Mg6NbVSn6O16 (Fm-3m), (100) surface | ML-r2SCAN meta-GGA | ionization energy: 3.74 eV
Zr-Ni-Au compound Zr3Ni2Au3 (P-62m, #189) | ML-r2SCAN meta-GGA | energy of formation: -0.56 eV/atom
MnCu15Au4 (P4/mmm) | ML-r2SCAN meta-GGA | energy of formation: -0.03 eV/atom
K2CaTl10FeSbO11 (P-1, #2) | ML-r2SCAN meta-GGA | predicted band gap: 1.29 eV